Estimates, from a fitted model

For each compound: ML-estimated band gap [electronvolts]; ML-estimated bulk modulus K [GPa]; ML-estimated Debye temperature [kelvins]; ML-estimated melting point T_m [kelvins]
CsBeHoS3: 3.48, 35.1, 236, 1640
CaPdI4O12: 1.94, 35.4, 239, 766
BiIn2GaS5.94Br0.06: 1.83, 38.3, 228, 1161
K3SbSn3P2: 0.80, 29.3, 224, 914
Pb0.93Sr0.07Te (space group No. 225): 0.41, 41.0, 169, 1210
Ba2TmSbO6: 4.32, 152, 459, 2483
CsBi2Br7: 2.59, 12.5, 107, 670
CdBi0.75Sb0.25BrO2: 2.84, 47.6, 199, 1072
KMn3SbSe5: 1.39, 30.0, 192, 1157
Ca3Se3Br0.05Cl0.95O8: 4.74, 48.1, 326, 1195
Ni2LaTaO6: 3.05, 168, 454, 2194
CuIn0.3Lu0.7Se2: 1.52, 58, 213, 1398
Er0.96Tb0.04HSO5: 6.83, 79, 398, 1104
K3Ta2VS11: 1.55, 19.4, 200, 922
NaIn2AgSe4 (space group I-42d): 1.53, 37.3, 165, 1069
Ba2CuCl2O2: 2.08, 55, 263, 1334
LiMgVS4: 1.55, 40.7, 323, 1074
Pr4Bi2O9: 2.79, 81, 294, 1768
SrCaCdSb2: 0.86, 39.6, 223, 1300
Cs6GaAs3: 0.78, 18.0, 121, 863
Li2Al2GeO6: 6.46, 97, 656, 1620
Ag0.92Cu0.08AlTe2: 2.22, 44.9, 188, 1101
Tl2KSbBr6: 2.38, 14.8, 116, 645
BaAgGd3Te6: 1.14, 41.4, 178, 1529
KLaCdS3: 3.19, 31.7, 221, 1368
Al0.74Ga0.26P: 2.45, 88, 497, 2030
Ta2AgPS10: 1.81, 24.9, 202, 998
SrAs: 0.71, 45.8, 252, 1628
Ba5La8Mn4O21: 2.77, 104, 332, 2000
Cs0.8Rb1.2Al2S7: 3.23, 16.0, 201, 860
SmAsSe: 0.85, 82, 278, 1869
Sr2Ni0.95Mg0.05WO6: 3.19, 154, 422, 2190